Predictions of a model fitted to DFT for real and hypothetical materials:

1. K2PtCl4(100)/SiO2(001) (I-42d) junction: ML-r2SCAN+rVV10 with HSE06 band edges ΔEv (K2PtCl4 relative to SiO2) 4.05 eV
2. BWN3 in P2_1/m, no. 11, carbon on the nitrogen site: ML-r2SCAN with HSE06 band edges (remark: further charges may be stable) (0/-1) thermodynamic transition level above the valence band edge 0.85 eV